# Approximate values from a learned model for known or invented materials (not calculations)

At the ML-r2SCAN+rVV10 with HSE06 band edges level, monolayer MoSSe (S side down) on Ti(11-20) (remark: this method failed a lab check) shows a ΦBn of 1.1 eV.